Surrogate-model predictions

Task: estimate the ML-predicted r2SCAN+rVV10 result for the β-Ta2N (10-10)/B2 PrCd (110) interface.
Answer: work of separation 2.81 J/m²

Q: What does ML-predicted r2SCAN+rVV10 give for Ag(001) on HfO2(110) (polar orthorhombic hafnia structure) (remark: this method failed a lab check: a work of adhesion's change between two substrates)?
A: The work of separation is 1.02 J/m².

Task: estimate the ML-predicted r2SCAN+rVV10 result for Fm-3m SrO(100) on I41/amd TbAsO4(110).
Answer: work of separation 0.6 J/m²

Task: estimate the ML-predicted r2SCAN+rVV10 result for the β-ZrMo2O8 (20-1)/wurtz-stannite Cu2MgSiSe4 (010) interface.
Answer: work of separation 0.62 J/m²

Task: estimate the ML-predicted r2SCAN+rVV10 result for the cubic YH2 (110)/TaN (10-11) [P-62m] interface.
Answer: work of separation 2.14 J/m²

Task: estimate the ML-predicted r2SCAN+rVV10 result for the hexagonal AlN (11-20)/monoclinic ZrO2 (11-1) interface.
Answer: work of separation 1.7 J/m²

Task: estimate the ML-predicted r2SCAN+rVV10 result for the tetragonal CuGaS2 (110)/pyrochlore-type La2Zr2O7 (110) interface.
Answer: work of separation 0.8 J/m²

Task: estimate the ML-predicted r2SCAN+rVV10 result for the cubic TbHg (111)/hexagonal Mg (10-10) interface.
Answer: work of separation 1.67 J/m²